Estimates for ideal, clean interfaces

According to ML-r²SCAN+rVV10, Ti(0001) on top of Al-terminated Ta2AlC(0001) (remark: this method has passed no lab check, and failed one on pairs that react) has a work of separation of 3.91 J/m². According to ML-r²SCAN+rVV10, P63/mmc Zr(10-10) on R-3c Al2O3(01-12) (remark: this method failed a lab check: work of separation) has a work of separation of 2.07 J/m². At the ML-r²SCAN+rVV10 level, Mo(110) on top of BaF2(111) (remark: this method failed a lab check: a work of adhesion's change between two substrates) shows a work of separation of 0.67 J/m². At the ML-r²SCAN+rVV10 level, a TiSi2(001) (Fddd)/KZnF3(110) stack (remark: this method failed a lab check: work of separation) shows a work of separation of 1.28 J/m². According to ML-r²SCAN+rVV10, I41md NbAs(001) on Fm-3m Ir(111) has a work of separation of 5.88 J/m². At the ML-r²SCAN+rVV10 level, a MgBe2N2(0001)/PtS(110) stack shows a work of separation of 0.88 J/m². According to ML-r²SCAN+rVV10, a RuP2(101)/AlAs(110) stack has a work of separation of 1.62 J/m². At the ML-r²SCAN+rVV10 level, Cmcm ZrGe2(010) on I-42d CuInTe2(001) (remark: this method failed a lab check: work of separation) shows a work of separation of 1.63 J/m². At the ML-r²SCAN+rVV10 level, a Cu2CdGeTe4(001)/MgO(100) stack shows a work of separation of 0.54 J/m². According to ML-r²SCAN+rVV10, a MoSi2(110)/YGe(001) stack has a work of separation of 2.31 J/m². At the ML-r²SCAN+rVV10 level, a LaZn(110)/Nb3Ge(110) stack shows a work of separation of 3.08 J/m². At the ML-r²SCAN+rVV10 level, a TaO2(110)/Mo2B(101) stack shows a work of separation of 2.66 J/m². According to ML-r²SCAN+rVV10, I4/mmm In(110) on P63mc ZnO(11-20) (remark: this method failed a lab check: work of separation) has a work of separation of 1.09 J/m². At the ML-r²SCAN+rVV10 level, a TaC(100)/NaBr(100) stack (remark: this method failed a lab check: work of separation) shows a work of separation of 0.43 J/m². At the ML-r²SCAN+rVV10 level, a Ni3Si(100)/Sr(10-11) stack shows a work of separation of 2.4 J/m². At the ML-r²SCAN+rVV10 level, a Sc2C(01-11)/YB2(10-11) stack shows a work of separation of 2.58 J/m². At the ML-r²SCAN+rVV10 level, Au(111) on top of HfGeO4(112) (remark: this method failed a lab check: a work of adhesion's change between two substrates) shows a work of separation of 0.88 J/m². At the ML-r²SCAN+rVV10 level, a Ti3Ge(110)/Co2FeGa(111) stack shows a work of separation of 4.35 J/m². At the ML-r²SCAN+rVV10 level, a Ru(0001)/SrSb2O6(10-11) stack (remark: this method failed a lab check: work of separation) shows a work of separation of 1.78 J/m². According to ML-r²SCAN+rVV10, a β-Co(110)/TbHg(110) stack has a work of separation of 3.14 J/m². At the ML-r²SCAN+rVV10 level, a CoGe2(201)/NiF2(100) stack (remark: this method failed a lab check: work of separation) shows a work of separation of 0.5 J/m². According to ML-r²SCAN+rVV10, a BaMoO3(100)/Fe(110) stack has a work of separation of 2.84 J/m². At the ML-r²SCAN+rVV10 level, a WC(10-10)/PbBi2S4(001) stack (remark: this method failed a lab check: work of separation) shows a work of separation of 1.37 J/m². At the ML-r²SCAN+rVV10 level, a ThP(100)/Sc2Si2O7(010) stack (remark: this method failed a lab check: work of separation) shows a work of separation of 1.61 J/m². According to ML-r²SCAN+rVV10, a LaMg3(100)/Ir2Si(010) stack has a work of separation of 3.18 J/m². At the ML-r²SCAN+rVV10 level, Fd-3m LuIr2(111) on P63/mmc Ti(0001) shows a work of separation of 6.16 J/m². According to ML-r²SCAN+rVV10, P42/mnm TaO2(110) on Fm-3m SrO(100) (remark: this method failed a lab check: work of separation) has a work of separation of 1.49 J/m². According to ML-r²SCAN+rVV10, CoAl(110) on top of V-terminated V3Si(001) (remark: this method has passed no lab check, and failed one on pairs that react) has a work of separation of 3.75 J/m². At the ML-r²SCAN+rVV10 level, a Li2Se(111)/cubic CdSe(111)A stack shows a work of separation of 0.63 J/m². At the ML-r²SCAN+rVV10 level, a PdCoO2(0001)/Ta5Si3(110) stack shows a work of separation of 5.89 J/m². According to ML-r²SCAN+rVV10, a hexagonal NbN(10-10)/Ga2Te5(121) stack (remark: this method failed a lab check: work of separation) has a work of separation of 0.64 J/m². According to ML-r²SCAN+rVV10, a BaCu4S3(011)/SnS(100) stack has a work of separation of 0.51 J/m².